ML estimates for known or invented materials (not simulated directly).

| Formula | Symmetry | Method | Average electron effective mass [mₑ] |
|---|---|---|---|
| C10H8GeN6O4S2 | #2 | ML-r2SCAN+rVV10 | 5.9 |